These calculated values have been blurred a little, so none is exact.

Note that the approximate HSE06 hybrid DFT association energy for E_F at the CBM (positive if bound) for a complex of an oxygen-site vacancy and silicon substituting for zinc in ZnO is -1.3 eV.
Note on W on Hf's site next to a vacancy of Hf in HfZrO4 (Pc, an ordered alloy) (remark: some electrons of W_Hf–v_Hf(-7) may be the host's own; W_Hf–v_Hf(-7) may not be converged; W_Hf–v_Hf can rearrange into a lower defect; some electrons of W_Hf(-6) may be the host's own; W_Hf(-6) may not be converged; the host may rearrange around W_Hf(-6); v_Hf can rearrange into a lower defect; a level of W_Hf–v_Hf may be missing): association energy for E_F at the CBM (positive if bound) with approximate HSE06 hybrid DFT is about -1.23 eV.
The approximate HSE06 hybrid DFT number for the association energy for Ga_Al× + V_N••• -> (Ga_Al-V_N)••• (positive if bound) of a complex of a nitrogen-site vacancy and gallium substituting for aluminum in AlN is 0.07 eV.
Within the approximate HSE06 hybrid DFT approximation, the association energy for Fermi level at the host's own trapped hole's level (positive if bound) for a complex of aluminum substituting for zirconium and aluminum substituting for zirconium in baddeleyite (ZrO2) (remark: the host may rearrange around Al_Zr–Al_Zr(+1); a lower state of Al_Zr–Al_Zr(+1) may be missing; the host may rearrange around Al_Zr(+1)) takes the value 2.09 eV.
Entry for a complex of tin substituting for gallium and tin substituting for gallium in monoclinic Ga2O3: approximate HSE06 hybrid DFT association energy for E_F at midgap (positive if bound) = about -0.56 eV.
Note that the approximate PBE0 association energy for Si_Al• + N_i• -> (Si_Al-N_i)•• (positive if bound) for a complex of a nitrogen interstitial and silicon substituting for aluminum in AlN is -0.7 eV.
Based on approximate r2SCAN meta-GGA, the association energy for Be_Al′ + Te_As• -> (Be_Al-Te_As)× (positive if bound) for a complex of tellurium substituting for arsenic and beryllium substituting for aluminum in AlAs is estimated at 0.6 eV.
Q: What is the approximate HSE06 hybrid DFT association energy for Hf_Al• + Si_Al• -> (Hf_Al-Si_Al)•• (positive if bound) for a complex of silicon substituting for aluminum and hafnium substituting for aluminum in AlN? A: -0.6 eV.
Modelling a complex of carbon substituting for nitrogen and boron on the nitrogen site in hexagonal BN with approximate PBE0, one finds that the association energy for B_N′ + C_N′ -> (B_N-C_N)′′ (positive if bound) is -0.81 eV.
Our approximate HSE06 hybrid DFT estimate of the association energy for Ti_Hf• + Y_Zr× -> (Ti_Hf-Y_Zr)• (positive if bound) for a complex of yttrium substituting for zirconium and titanium substituting for hafnium in HfZrO4 (Pc, compositionally ordered alloy) (remark: the host may rearrange around Ti_Hf–Y_Zr(+1)) is about 0.12 eV.
For the association energy for N_i′ + N_i× -> (N_i-N_i)′ (positive if bound) of interstitial N next to interstitial N in wurtzite AlN (P63mc), approximate PBE0 yields about 1.27 eV.
The approximate HSE06 hybrid DFT number for the association energy for Fermi level at the host's own trapped hole's level (positive if bound) of a complex of yttrium substituting for zirconium and silicon substituting for zirconium in monoclinic ZrO2 (remark: the host may rearrange around Si_Zr–Y_Zr(+1); the host may rearrange around Y_Zr(+1)) is 0.36 eV.
